WIr$_3$ on GaP(001) was studied in ML-DFT (r2SCAN), where its interface energy equals 1.3 J/m².

Within an ML model of a learned potential, non-crystalline Ge–Sb–Se–S (25 at.% Ge, 34 at.% Sb, 16 at.% Se and 25 at.% S) is found to have a density of 4.7 g/cm³.

Li5La3Y2Sn2Ge3 (P1) was studied in ML-DFT (r2SCAN), where its plasma frequency equals 0.6 eV.

Within ML-DFT (r2SCAN), Hf3Zr3Cu2 (P4/mmm) is found to have a bulk modulus of 112 GPa.